Estimates from a network trained on simulations for materials that may not exist.

According to ML-r2SCAN, the Ru-Au compound Ru3Au10 (P63/mmc, hexagonal) has an average linear thermal expansivity at T = 300 K of 14.7 ×10⁻⁶ K⁻¹.
At the ML-r2SCAN, quasi-harmonic to first order level, SrMg6HgO8 (R-3m) shows an αV/3 at 300 K (r2SCAN) of 12.5 ×10⁻⁶ K⁻¹.
According to ML-r2SCAN, wurtzite-stannite ZnAg2SiS4 has an effective mass (holes) of 1.08 mₑ.
According to ML-r2SCAN, quasi-harmonic to first order, SmIrO3 (Pnma) has an αV/3 at 300 K (r2SCAN) of 6.0 ×10⁻⁶ K⁻¹.